Surrogate-model predictions

Migration of interstitial carbon in GeO2 (space group P3121) (α-quartz, charge -2) was studied in ML-estimated r2SCAN, where its migration energy equals 1.77 eV.
Diffusion of Si-site vanadium via Si vacancies in SiC (space group P6₃mc) (4H, doubly positive) was studied in ML-HSE06 hybrid DFT, where its migration barrier equals 5.82 eV.